Surrogate-model predictions

- alpha-Al2O3 (space group R-3c), Ga on Al's site next to interstitial Co: ML-predicted HSE06 binding energy Eb (positive if bound) for Fermi level in the middle of the gap 0.1 eV
- ZnSe (zinc selenide), nearest-neighbor Cu(Zn)–Ni(i) pair: ML-predicted HSE06 binding energy Eb (positive if bound) for Fermi level at the valence band maximum 0.4 eV
- InP (indium phosphide), nearest-neighbor As(In)–O(P) pair: surrogate HSE06 binding energy Eb (positive if bound) for (As(In)–O(P))⁰ formed from As(In)⁰ + O(P)⁰ 1.18 eV
- cubic BAs (space group F-43m), interstitial F next to interstitial Li: ML-HSE06 binding energy Eb (positive if bound) for Fermi level at the valence band maximum 0.08 eV
- monoclinic Ga2O3, nearest-neighbor Mo(Ga)–S(O) pair: ML-HSE06 binding energy Eb (positive if bound) for (Mo(Ga)–S(O))⁶⁺ formed from Mo(Ga)²⁺ + S(O)⁴⁺ -1.97 eV
- tungstenite (WS2) (space group P6_3/mmc), Mo substituting for W adjacent to vanadium in an interstitial position: surrogate HSE06 binding energy Eb (positive if bound) for (Mo(W)–vanadium(i))⁰ formed from Mo(W)⁰ + vanadium(i)⁰ 0.09 eV
- Cu2O (space group Pn-3m), Cl on O's site next to Si on O's site: ML-HSE06 binding energy Eb (positive if bound) for (Cl(O)–Si(O))⁺ formed from Cl(O)⁺ + Si(O)⁰ 0.16 eV
- InGaZnO4 (indium gallium zinc oxide) (space group P2/m), nearest-neighbor P(Zn)–H(i) pair, compositionally ordered alloy: surrogate HSE06 binding energy Eb (positive if bound) for (P(Zn)–H(i))⁴⁺ formed from P(Zn)³⁺ + H(i)⁺ -0.69 eV
- GaSb (gallium antimonide), nearest-neighbor S(Sb)–Zn(Ga) pair: ML-predicted HSE06 binding energy Eb (positive if bound) for neutral defects 1.27 eV
- GaN (gallium nitride), nearest-neighbor Ti(Ga)–Na(i) pair: estimated HSE06 binding energy Eb (positive if bound) for (Ti(Ga)–Na(i))⁺ formed from Ti(Ga)⁰ + Na(i)⁺ 0.17 eV
- Si, nearest-neighbor Bi(Si)–Na(i) pair: surrogate HSE06 binding energy Eb (positive if bound) for neutral defects 0.18 eV
- bixbyite In2O3, nearest-neighbor As(In)–Be(In) pair: ML-estimated HSE06 binding energy Eb (positive if bound) for neutral defects 1.92 eV
- AlN (aluminum nitride), nearest-neighbor Zr(Al)–Mn(i) pair: ML-predicted HSE06 binding energy Eb (positive if bound) for (Zr(Al)–Mn(i))⁻ formed from Zr(Al)⁻ + Mn(i)⁰ 1.22 eV
- 4H-SiC (space group P63mc), vacancy of C next to interstitial F: estimated HSE06 binding energy Eb (positive if bound) for (V(C)–F(i))⁺ formed from V(C)²⁺ + F(i)⁻ 2.82 eV
- alpha-quartz SiO2, nearest-neighbor Nb(Si)–P(Si) pair: ML-predicted HSE06 binding energy Eb (positive if bound) for Fermi level at the conduction band minimum 0.56 eV
- hafnon (HfSiO4), nearest-neighbor Ga(Hf)–Cu(i) pair: ML-predicted HSE06 binding energy Eb (positive if bound) for neutral defects 6.63 eV
- MgO (magnesium oxide), nearest-neighbor Cl(i)–Fe(i) pair: surrogate HSE06 binding energy Eb (positive if bound) for neutral defects 1.51 eV
- GaP (gallium phosphide), nearest-neighbor C(Ga)–Mo(Ga) pair: estimated HSE06 binding energy Eb (positive if bound) for (C(Ga)–Mo(Ga))⁺ formed from C(Ga)⁺ + Mo(Ga)⁰ 0.3 eV
- HfZrO4 (hafnium zirconium oxide) (space group Pc), nearest-neighbor W(Hf)–Na(i) pair, compositionally ordered alloy: surrogate HSE06 binding energy Eb (positive if bound) for neutral defects 1.02 eV
- beta-Si3N4 (space group P63/m), Hf on Si's site next to I on N's site: estimated HSE06 binding energy Eb (positive if bound) for (Hf(Si)–I(N))⁰ formed from Hf(Si)⁰ + I(N)⁰ 1.24 eV
- GaAs (gallium arsenide), nearest-neighbor Si(Ga)–Co(i) pair: ML-predicted HSE06 binding energy Eb (positive if bound) for (Si(Ga)–Co(i))²⁺ formed from Si(Ga)⁺ + Co(i)⁺ -0.37 eV
- monoclinic HfO2 (space group P21/c), As on O's site next to Sc on Hf's site: surrogate HSE06 binding energy Eb (positive if bound) for Fermi level in the middle of the gap -0.12 eV
- monoclinic ZrO2 (space group P2_1/c), nearest-neighbor Be(Zr)–In(Zr) pair: ML-predicted HSE06 binding energy Eb (positive if bound) for (Be(Zr)–In(Zr))⁰ formed from Be(Zr)⁺ + In(Zr)⁻ 1.02 eV
- rhombohedral LaAlO3 (space group R-3c), Na on Al's site next to Na on La's site: ML-predicted HSE06 binding energy Eb (positive if bound) for (Na(Al)–Na(La))⁻ formed from Na(Al)⁰ + Na(La)⁻ 1.14 eV
- BN (space group F-43m), nearest-neighbor In(B)–K(i) pair: ML-predicted HSE06 binding energy Eb (positive if bound) for (In(B)–K(i))⁻ formed from In(B)⁰ + K(i)⁺ + 2 e⁻ 0.45 eV
- bixbyite Y2O3, nearest-neighbor F(O)–Sn(Y) pair: surrogate HSE06 binding energy Eb (positive if bound) for (F(O)–Sn(Y))²⁻ formed from F(O)⁻ + Sn(Y)⁻ 0.87 eV
- anatase TiO2, nearest-neighbor Hf(Ti)–Mg(Ti) pair: surrogate HSE06 binding energy Eb (positive if bound) for (Hf(Ti)–Mg(Ti))⁺ formed from Hf(Ti)⁰ + Mg(Ti)⁺ 0.07 eV
- alpha-quartz GeO2, nearest-neighbor Br(O)–Ga(Ge) pair: ML-estimated HSE06 binding energy Eb (positive if bound) for (Br(O)–Ga(Ge))⁰ formed from Br(O)⁺ + Ga(Ge)⁻ 1.47 eV
- diamond (C), nearest-neighbor H(i)–Na(i) pair: ML-predicted HSE06 binding energy Eb (positive if bound) for (H(i)–Na(i))²⁺ formed from H(i)⁺ + Na(i)⁺ -0.66 eV
- 2H-MoS2 (space group P6_3/mmc), nearest-neighbor Ca(Mo)–Cl(S) pair: surrogate HSE06 binding energy Eb (positive if bound) for neutral defects 1.97 eV
- CaF2 (space group Fm-3m), Na on Ca's site next to Sb on Ca's site: ML-HSE06 binding energy Eb (positive if bound) for (Na(Ca)–Sb(Ca))³⁻ formed from Na(Ca)⁻ + Sb(Ca)²⁻ -0.61 eV